Machine-learning estimates, not calculations

With ML-HSE06, we obtain for the Na_i defect paired with one O atom in an interstitial position at nearest-neighbour distance in 4H-SiC a binding energy for E_F pinned at mid-gap of 0.73 eV.

With surrogate HSE06, we obtain for interstitial K next to interstitial O in monoclinic HfO2 a binding energy (positive if they attract) (K_i(+1) + O_i(0) → K_i–O_i(+1)) of 0.29 eV.

Calculations on Zn at a site normally held by Al as a nearest neighbour of the Fe interstitial in corundum (Al2O3) with ML-HSE06 yield an equilibrium binding energy at the valence band's top of 0.31 eV.

Calculations on As on the Ga site next to substitutional Ti on the Ga sublattice in wurtzite GaN with ML-estimated HSE06 yield a complex binding energy, As_Ga(0) + Ti_Ga(+1) → As_Ga–Ti_Ga(+1) of 0.4 eV.

With estimated HSE06, we obtain for C on N's site next to La on Al's site in wurtzite AlN a Fermi-level-dependent binding energy at mid-gap of -0.09 eV.